Task: estimate the ML-r2SCAN meta-GGA result for Mn5Te8(201) in Pbam.
Answer: WF 4.99 eV

Task: estimate the ML-r2SCAN+rVV10 result for Ba3Sn2N2(001) in P2_1/m.
Answer: WF 2.68 eV

Q: What does ML-r2SCAN meta-GGA give for the (121) surface of Tb2Ni3Sn5 in Ibam?
A: The WF is 4.09 eV.

Q: What does ML-r2SCAN meta-GGA give for Ca3Ni2(211) in P4/mbm?
A: The WF is 2.80 eV.

Q: What does ML-r2SCAN meta-GGA give for Ca4Tc3Ag2O9(0001) in P-62m?
A: The WF is 3.75 eV.

Q: What does ML-DFT-LDA give for HfZn(110) in Pm-3m?
A: The WF is 4.56 eV.

Q: What does ML-r2SCAN meta-GGA give for Np3Te4(10-11) in P6_3/m?
A: The WF is 4.09 eV.

Q: What does ML-r2SCAN meta-GGA give for Zr2W3Re(310) in P4_332?
A: The WF is 3.95 eV.

Task: estimate the ML-r2SCAN meta-GGA result for Ti2Ge3(131) in Fmmm.
Answer: WF 4.38 eV

Task: estimate the ML-r2SCAN meta-GGA result for AlGaPdRu3(100) in P4/mmm.
Answer: WF 4.63 eV

Task: estimate the ML-r2SCAN meta-GGA result for Sc2Hf5N7(111) in I4/mmm.
Answer: WF 2.51 eV

Q: What does ML-r2SCAN meta-GGA give for the (10-10) surface of Zn2Cu3Si in P63/mmc?
A: The WF is 4.56 eV.